Estimates, from a fitted model

Columns: ML-estimated resistivity [μΩ cm]; ML-estimated formation enthalpy [eV/atom]
Fe₂NiS₄ | 642 -0.53
NdMn₂B₂C | 164 -0.47
NbNi2 | 17.3 -0.23
ErPt₃Si | 87 -1.1
PrFe₄Sn₁₂ | 112 -0.15
CaSb₃ | 88 -0.51
Gd₃Ir | 214 -0.54
RhB | 34.3 -0.43
Si₃Mo₂ | 33.0 -0.45
NdP₂Pt₂ | 55 -1.1
Cr₂SbTe₂ | 241 -0.30
Ta₂Cl | 116 -0.64
Cd2Ni | 10.4 -0.06
GdSi3Ag | 51 -0.40
GdMn₄Si₁₂ | 147 -0.33
Fe3PtN | 113 -0.19